According to ML-r2SCAN with HSE06 band edges, interstitial C in Ca4TiCO8 in R3m (in the growth that favours it most) (remark: further charges may be stable) has a ΔEf(q = +1) with the Fermi energy at the VBM of 1.24 eV.